La4O12Si3 (RT): ML-estimated high-frequency relative permittivity = 3.67